Neural-network predictions (not simulated directly).

The point defect Cl_Se in Fe3Si4Ni3Se21 (space group Pca21, #29) was studied in ML-r2SCAN+rVV10 with HSE06 band edges (remark: further charges may be stable), where its (1-/0) CTL above the VBM equals 0.9 eV. The point defect F_i in CaCuTeF (space group Pna21, #33) was studied in ML-r2SCAN with HSE06 band edges (remark: further charges may be stable), where its (1-/0) CTL above the VBM equals 0.2 eV. The point defect N_Te in ordered MgTe0.5S0.5 (space group I-42d, #122) was studied in ML-r2SCAN with HSE06 band edges (remark: further charges may be stable), where its (1-/0) CTL above the VBM equals 0.7 eV. Li on Zn's site in SrZnAsF (space group P4/nmm) was studied in ML-HSE06 (remark: further charges may be stable), where its (1-/0) CTL above the VBM equals 0.0 eV. The point defect Mg_Ga in Ga2SiS (space group I-42d, #122) was studied in ML-HSE06 (remark: further charges may be stable), where its (1-/0) CTL above the VBM equals 0.7 eV. Within ML-r2SCAN with HSE06 band edges, H on N's site in AgCN4H4 (space group P-1) (remark: further charges may be stable) is found to have a (1-/0) CTL above the VBM of 3.0 eV. Ho on Ca's site in CaBe2S3 (space group Cc) was studied in ML-HSE06 (remark: further charges may be stable; 4f levels left out), where its (1-/0) CTL above the VBM equals 3.7 eV. The point defect S_O in Sr2MgTeO6 (space group C2/m, #12) was studied in ML-HSE06 (remark: further charges may be stable), where its (1-/0) CTL above the VBM equals 4.3 eV. C on P's site in Zn2Ge2As3P (space group C2) was studied in ML-r2SCAN with HSE06 band edges (remark: further charges may be stable), where its (1-/0) CTL above the VBM equals 0.0 eV. Within ML-HSE06, the point defect O_Bi in BaMg2Bi2 (space group P-3m1, #164) (remark: further charges may be stable) is found to have a (1-/0) CTL above the VBM of 1.0 eV. The point defect Vac_Li in LiBa2ReP4 (space group P21/m, #11) was studied in ML-r2SCAN with HSE06 band edges (remark: further charges may be stable), where its (1-/0) CTL above the VBM equals 0.2 eV. Interstitial As in InGa3As4 (space group Pmn21) was studied in ML-DD-RSH-CAM (remark: further charges may be stable), where its (1-/0) CTL above the VBM equals 0.9 eV.